Machine-learning estimates, not calculations

Compound; Symmetry; System; Theory; Remark; Result
zinc-blende SiGe; F-43m; complex of substitutional Be on the Si sublattice and Hf replacing a Ge atom, an ordered alloy; ML-estimated HSE06; -; binding energy (positive if they attract) (between neutral defects) 0.49 eV
bulk 2H-WSe2; -; Be_W-O_i pair; estimated HSE06; -; fixed-charge binding energy (q = 0) 1.09 eV
diamond (C); -; Ba on C's site next to interstitial Cu; ML-HSE06; shallow levels aren't counted; transition level below conduction band (+2/+1) 5.09 eV
baddeleyite-type HfO2; -; Na_Hf-Si_Hf pair; ML-HSE06; -; binding energy (positive if they attract) (Fermi level at mid-gap) 1.05 eV
diamond cubic Si; Fd-3m; Hf_Si substitutional defect with an interstitial Cr atom as its nearest neighbour; ML-predicted HSE06; -; binding energy at E_F = the conduction band's bottom 0.3 eV
TaN; P-6m2; Na migration by the vacancy mechanism, WC-type, on Ta's site, paired with a vacancy of Ta; estimated r2SCAN; -; long-range migration barrier 3.95 eV
zinc-blende AlAs; F-43m; Al-on-As substitution as a nearest neighbour of Ge at a site normally held by Al; ML-HSE06; shallow levels aren't counted; ε(+1/0) measured down from the conduction band edge 1.51 eV
InGaZnO4; P2/m; P-on-O substitution with Ta at a site normally held by Zn as its nearest neighbour, an ordered alloy; estimated HSE06; -; fixed-charge binding energy (q = +2) 1.56 eV